formula  space group  theory  remark  result
ZnSe/Si0.84375Ge0.15625 on Ge(001)  -  ML-HSE06 with spin–orbit coupling  this method failed a lab check  valence band offset Ev(first layer) − Ev(second layer) -0.90 eV
MgNi2RuC(110)  P4/mmm, #123  ML-RPBE  -  ΔE_H (RPBE) -0.64 eV